Predictions of a model fitted to DFT for possibly hypothetical materials.

Within ML-r2SCAN+rVV10, amorphous Zr64Ca36 oxynitride with 29% N (remark: a learned potential made the glass) is found to have a formation energy of -2.9 eV/atom.

WScOxNy glass (W:Sc = 93:7, O:N = 53:47) was studied in ML-r2SCAN+rVV10 (remark: a learned potential made the glass), where its formation energy equals -1.5 eV/atom.